Rb2AgNbS4 in Fddd, No. 70, Nb-on-Ag antisite (Nb_Ag) by ML-hybrid DFT (HSE06) (remark: further charges may be stable) => E(0/-) - E_VBM 3.0 eV
platinum tetrafluoride in Fdd2, No. 43, vanadium-for-Pt substitution by ML-r²SCAN with HSE06 band edges (remark: further charges may be stable) => E(0/-) - E_VBM 3.1 eV
Si(HPO4)2 in P1, No. 1, Fe-for-P substitution (Fe_P) by ML-r²SCAN with HSE06 band edges (remark: further charges may be stable) => E(0/-) - E_VBM 2.9 eV
Al2SiO5 in P-1, No. 2, Fe-for-Si substitution (Fe_Si) by ML-r²SCAN with HSE06 band edges (remark: further charges may be stable) => E(0/-) - E_VBM 2.7 eV